Properties predicted by machine learning for real and hypothetical materials:

compound  symmetry  case  functional  remark  result
HgMg4Se5  R3m  neutral Se vacancy, Se-rich  ML-r2SCAN+rVV10  -  formation energy 1.8 eV
O9S3Sr  P21  -  ML-DFT-HSE06  -  high-frequency dielectric constant ε_∞ 2.4
C11H19INNbOSi  P-1  -  ML-r2SCAN+rVV10  -  predicted bandgap energy 2.5 eV
Sc4AgAu2  R-3m  -  ML-DFT-r2SCAN  -  intraband plasma frequency 2.8 eV
(100)-oriented Ag2GeSSe2 surface  Cmc21  -  an ML model of the study of adsorption in HSE06+D4 (starting from r2SCAN+rVV10's structures)  -  HSE06+D4 adsorption energy of hydrogen 1.1 eV
1L-PbI2 in contact with Au(111)  -  -  ML-r2SCAN+rVV10  -  unrelaxed work of separation W_sep 0.4 J/m²
ordered MgTe0.75Se0.25  Pmn21  selenium vacancy, in the growth limit that most favours this defect  ML-r2SCAN+rVV10 with HSE06 band edges  further charges may be stable  defect formation energy E^f for a mid-gap Fermi level 1.5 eV
CuLa3S5  Pnma  temperature: 300  ML-r2SCAN+rVV10  -  isotropic average of the lattice thermal conductivity tensor at 300 K without isotopic disorder (phonon Boltzmann equation, r2SCAN meta-GGA) 1.5 W/m-K
Li6Zn7CdSn3S17  P3m1  -  ML-DFT-r2SCAN  -  electron band mass 0.3 m0
BaMg2Sn  I4/mmm  -  ML-DFT-r2SCAN  -  ΔH_f -0.4 eV per atom
Fe4SiTh  P3m1  Fe–Th exchange defect, charge: 0  ML-DFT-r2SCAN  -  formation energy of a close antisite pair 2.8 eV
Mg5Mn3  I4/mmm  Mg–Mn exchange defect, charge: 0  ML-DFT-r2SCAN  -  formation energy of a close antisite pair 0.2 eV
amorphous Al0.55Ba0.28Si0.17O1.445  -  -  ML-r2SCAN with HSE06's shift  a learned potential made the glass; this method failed a lab check  predicted E_Tauc 5.7 eV
Li7O2  Pmmn  -  ML-DFT-r2SCAN  -  bulk modulus B_0 29 GPa
Rh4Sn3Y  R-3m  -  ML-DFT-r2SCAN  -  intraband plasma frequency 4.0 eV
AcIO2Pb  P21/m  for T = 300 K  ML-r2SCAN+U  -  isotopically pure lattice thermal conductivity 2.4 W/m-K